A fitted model's guesses (not first-principles results):

Calculations on Au9Ga2Bi (space group P6/mmm) with ML-r2SCAN meta-GGA yield a plasma frequency of 5.32 eV.
Calculations on Sc6MgZn5 (space group Immm) with ML-r2SCAN meta-GGA yield a plasma frequency of 3.44 eV.
With ML-r2SCAN meta-GGA, we obtain for Au6CdGa3Li4Sr2 (space group R-3m) a plasma frequency of 4.67 eV.
With ML-r2SCAN meta-GGA, we obtain for Au5Y6 (space group Ibam) a plasma frequency of 2.42 eV.
Calculations on Ca2CrH6 (space group Fm-3m) with ML-r2SCAN meta-GGA yield a plasma frequency of 1.56 eV.
With ML-r2SCAN meta-GGA, we obtain for As2CaRh2 (space group P4/nmm) a plasma frequency of 3.81 eV.
Calculations on Ce3Co2Fe4P6 (space group I4/mmm) with ML-r2SCAN meta-GGA yield a plasma frequency of 2.04 eV.
With ML-r2SCAN meta-GGA, we obtain for AgRh2Ti (space group R-3m) a plasma frequency of 4.21 eV.
Calculations on MgRuW2 (space group Pmm2) with ML-r2SCAN meta-GGA yield a plasma frequency of 4.53 eV.
With ML-r2SCAN meta-GGA, we obtain for Au6HMn5Pd2 (space group I-4m2) a plasma frequency of 3.88 eV.
Calculations on SrRh4As2 (space group P42/mnm) with ML-r2SCAN meta-GGA yield a plasma frequency of 3.59 eV.
Calculations on AlCaCoSr2 (space group I-4m2) with ML-r2SCAN meta-GGA yield a plasma frequency of 2.16 eV.